| Formula | Space group | Method | Result |
|---|---|---|---|
| Sr8AlIn4Ag4Pd3 | P4mm | ML-r2SCAN meta-GGA | estimated electronic band gap 0.00 eV |
| Hf24MgGe15 | Imm2 | ML-r2SCAN meta-GGA | formation enthalpy -0.69 eV atom⁻¹ |